However they are worded, all statements below give machine-learned estimates of the named method's results, not calculations or measurements. Some random noise has been added.

ML-HSE06 predicts the neutral-interstitial binding energy for a monovacancy with four Ga substituted in its first shell in Ge after capturing one N atom in an interstitial position to be 5.0 eV.
Result for the nearest-neighbour pair of Ba on the Si sublattice and an extra C atom between lattice sites in silicon, ML-HSE06 level, neutral-state binding energy: about 1.8 eV.
For the binding energy (drop in energy from two distant neutral defects to one neutral pair) of the Zr-on-Ge substitution and the Na-on-Si substitution side by side in SiGe, ML-HSE06 yields 2.6 eV.
For interstitial Mn added to a vacant site bordered by two P in substitutional positions in Si, the interstitial binding energy (relative to the existing neutral cluster and a distant neutral interstitial, positive if bound) expected from ML-HSE06 is 3.0 eV.
Based on ML-HSE06, the neutral-pair binding energy (positive when the pair is more stable than its separate neutral parts) for the H_Si substitutional defect next to the Sn_Si substitutional defect in SiGe (F-43m) is estimated at 0.59 eV.
At the ML-HSE06 level, the total binding energy for the BBe2V cluster in Ge (remark: all defects neutral) is 1.31 eV.
For the defect in silicon made by adding interstitial Na to the Se4V complex, the interstitial trapping energy (energy before capture minus energy after, neutral charge states throughout) at the ML-HSE06 level of theory is 2.2 eV.
Checked the ML-HSE06 pair dissociation energy (energy needed to split the neutral pair into isolated neutral defects) for the Nb interstitial with the Ti interstitial as its nearest neighbour in silicon and got about 0.8 eV.
With exchange and correlation described by ML-HSE06, the defect binding energy (pair and separate parts all uncharged, positive means bound) for one In atom in place of a host Ge atom in the first coordination shell of Cd occupying one Ge site in SiGe, ordered as zinc blende (the real alloy is random) is 0.76 eV.
Density functional theory with ML-HSE06 puts the neutral-pair binding energy for a single vanadium interstitial adjacent to the Pd-on-Ge substitution in SiGe (F-43m) at 2.3 eV.
